Predictions of a model fitted to DFT for known or invented materials (not simulated directly).

Sb2O3 (C2/c), at 300 K by ML-r²SCAN -> phonon thermal conductivity parallel to c 3.10 W/mK
LaCrO₃ (No. 10), for T = 300 K by ML-r²SCAN -> phonon thermal conductivity parallel to c 6.1 W/mK
Na₅Tm₄Ge₄O₁₆F (No. 82), for T = 300 K by ML-r²SCAN -> phonon thermal conductivity parallel to c 1.94 W/mK
Ti₃O₃N₂ (No. 8), for T = 300 K by ML-r²SCAN -> phonon thermal conductivity parallel to c 9.3 W/mK
Sr4CaF10 (I4/m), at 300 K by ML-r²SCAN -> phonon thermal conductivity parallel to c 5.2 W/mK
Na₅Ga₄Si₄O₁₆F (No. 82), for T = 300 K by ML-r²SCAN -> phonon thermal conductivity parallel to c 2.59 W/mK
La15SmO24 (C2), at 300 K by ML-r²SCAN -> phonon thermal conductivity parallel to c 5.6 W/mK
Ba₂Ag₂NP (No. 187), for T = 300 K by ML-r²SCAN+rVV10 -> phonon thermal conductivity parallel to c 2.24 W/mK